Compound	Symmetry	Functional	Elastic shear modulus [GPa]
orthorhombic Y2MgIn	Cmcm	ML-DFT (r2SCAN)	30.4